Surrogate-model predictions

| crystal | symmetry | case | method | result |
|---|---|---|---|---|
| α-quartz SiO2 | P3221 | Al on Si's site next to Ba on Si's site | surrogate hybrid DFT (HSE06) | binding energy (Al_Si′ + Ba_Si′ ⇌ (Al_Si–Ba_Si)′′, > 0 is attractive) -0.11 eV |
| rock-salt magnesia | - | F–vacancy complex (F_O–V_O) | estimated hybrid DFT (HSE06) | binding energy (F_O^• + V_O^× + e⁻ ⇌ (F_O–V_O)^×, > 0 is attractive) 0.16 eV |